Estimated by a model fitted to DFT

Ta$_{3}$Al$_{2}$C(100)/MgI$_{2}$(0001) was studied in ML-predicted r2SCAN+rVV10 (remark: this method failed a lab check: work of separation), where its work of separation equals 0.39 J/m².
Within ML-predicted r2SCAN+rVV10, P41212 Ti5Si4(001) on P63/mmc Ti(10-10) is found to have a work of separation of 4.5 J/m².
CaZn$_{2}$P$_{2}$(10$\bar{1}$1)/CuSbS$_{2}$(001) was studied in ML-predicted r2SCAN+rVV10, where its work of separation equals 0.57 J/m².
Within ML-predicted r2SCAN+rVV10, KAlF$_{4}$(001)/Cs$_{2}$PtC$_{2}$(11$\bar{2}$0) is found to have a work of separation of 0.46 J/m².
Within ML-predicted r2SCAN+rVV10, Ti$_{3}$InN(110)/LaRh(111) is found to have a work of separation of 3.06 J/m².
P-4m2 Si3Ge(110) [diamond structure (100)] on I-42d ZnSiAs2(100) was studied in ML-predicted r2SCAN+rVV10, where its work of separation equals 1.48 J/m².
Tb(10$\bar{1}$0)/Zr$_{3}$O(10$\bar{1}$1) was studied in ML-predicted r2SCAN+rVV10, where its work of separation equals 3.06 J/m².
Within ML-predicted r2SCAN+rVV10, V$_{3}$Sn(111)/Bi$_{2}$Ir$_{2}$O$_{7}$(111) is found to have a work of separation of 4.17 J/m².
trigonal SiO$_{2}$(10$\bar{1}$0)/Ta$_{2}$O$_{5}$(100) was studied in ML-predicted r2SCAN+rVV10, where its work of separation equals 3.44 J/m².
Within ML-predicted r2SCAN+rVV10, Pm-3m ThTe(110) on Pnma GdScO3(100) (remark: this method failed a lab check: work of separation) is found to have a work of separation of 1.88 J/m².
I4/mmm In(110) on Fddd Sc2Te3(001) was studied in ML-predicted r2SCAN+rVV10 (remark: this method failed a lab check: work of separation), where its work of separation equals 0.53 J/m².
HoTl(110)/MgTe(11$\bar{2}$0) was studied in ML-predicted r2SCAN+rVV10 (remark: this method failed a lab check: work of separation), where its work of separation equals 0.85 J/m².
Within ML-predicted r2SCAN+rVV10, Nb$_{3}$Au(100)/Na(100) is found to have a work of separation of 1.42 J/m².
Within ML-predicted r2SCAN+rVV10, Co$_{2}$MnSi(110)/CuScO$_{2}$(11$\bar{2}$0) (remark: this method failed a lab check: work of separation) is found to have a work of separation of 1.48 J/m².
Within ML-predicted r2SCAN+rVV10, Ag$_{2}$O(110)/HgF$_{2}$(110) is found to have a work of separation of 1.1 J/m².
Ba$_{3}$SnO(110)/orthorhombic CaSnO$_{3}$(001) was studied in ML-predicted r2SCAN+rVV10 (remark: this method failed a lab check: work of separation), where its work of separation equals 0.97 J/m².
P6222 NbGe2(0001) on Cmcm YGe(010) was studied in ML-predicted r2SCAN+rVV10, where its work of separation equals 2.78 J/m².
Within ML-predicted r2SCAN+rVV10, P4/mmm CuAu(001) on Fd-3m Bi2Ir2O7(100) is found to have a work of separation of 1.98 J/m².
Within ML-predicted r2SCAN+rVV10, LaCu$_{2}$(0001)/TiAl$_{3}$(101) is found to have a work of separation of 3.41 J/m².
Nb$_{5}$Te$_{4}$(100)/InGaSb$_{2}$(100) [zincblende (110)] was studied in ML-predicted r2SCAN+rVV10 (remark: this method failed a lab check: work of separation), where its work of separation equals 0.27 J/m².
Within ML-predicted r2SCAN+rVV10, ZrTe(10$\bar{1}$1)/BaSb$_{2}$O$_{6}$(10$\bar{1}$2) (remark: this method failed a lab check: work of separation) is found to have a work of separation of 2.56 J/m².
Within ML-predicted r2SCAN+rVV10, MoP(10$\bar{1}$0)/AgAlS$_{2}$(110) (remark: this method failed a lab check: work of separation) is found to have a work of separation of 0.93 J/m².
Re(0001)/Pt(111) was studied in ML-predicted r2SCAN+rVV10, where its work of separation equals 6.05 J/m².
Within ML-predicted r2SCAN+rVV10, ScN(100)/ScNbO$_{4}$(010) is found to have a work of separation of 1.09 J/m².
Within ML-predicted r2SCAN+rVV10, ScS(100)/Sr$_{3}$SiO(010) (remark: this method failed a lab check: work of separation) is found to have a work of separation of 0.87 J/m².
Within ML-predicted r2SCAN+rVV10, Mo$_{2}$N(001)/Ti$_{9}$Se$_{2}$(010) is found to have a work of separation of 3.21 J/m².
LiTl(110)/V$_{3}$Sb(100) was studied in ML-predicted r2SCAN+rVV10, where its work of separation equals 2.01 J/m².
Within ML-predicted r2SCAN+rVV10, Pm-3m TmTl(110) on P-3m1 PtTe2(0001) is found to have a work of separation of 1.41 J/m².
P-3m1 PdTe2(0001) on Fm-3m Pd(111) was studied in ML-predicted r2SCAN+rVV10, where its work of separation equals 2.39 J/m².
Within ML-predicted r2SCAN+rVV10, TiAl(101)/Al-terminated Ta$_{2}$AlC(0001) (remark: this method has passed no lab check, and failed one on pairs that react) is found to have a work of separation of 3.3 J/m².
CdO(100)/HgCdTe$_{2}$(100) [zincblende (110)] was studied in ML-predicted r2SCAN+rVV10, where its work of separation equals 0.53 J/m².
Ag(001)/SrVO$_{3}$(110) was studied in ML-predicted r2SCAN+rVV10 (remark: this method has passed no lab check, and failed one on pairs that react), where its work of separation equals 0.79 J/m².